Estimates, from a fitted model

compound | ML-estimated energy of formation [eV/atom]
Ga₄CO₄, -1.72
Na₃MoN₃, -0.47
K₄Li₄Te₃S, -1.28
K₄Zr₃Se₁₄, -1.15
W₃Ge, 0.00
Al₄Fe₆Se₆S₉, -0.78
SmTeHCl₂, -1.61
SrPdF₆, -2.49
Er₂Ho, -0.09
Ce₂MnS₆, -1.66
Mn2Sb2O2Se3, -0.94
Tl2Te2.75S0.25, -0.19
Li₃Ni₅C₂N₇, -0.20
KAl₄FeSe₈, -1.06
CdHBr, -0.50
Ru₀.₀₆Co₀.₉₄As₂.₉₂, -0.26